Estimated by a model fitted to DFT

tetragonal BaTiO3 (110)/orthorhombic Ca3VN3 (001) stack by estimated r2SCAN+rVV10 → separation work 1.81 J m-2
1T-PdTe2 (0001)/SiO2 (001) [P4_12_12] stack by estimated r2SCAN+rVV10 (remark: this method failed a lab check: work of separation) → separation work 0.75 J m-2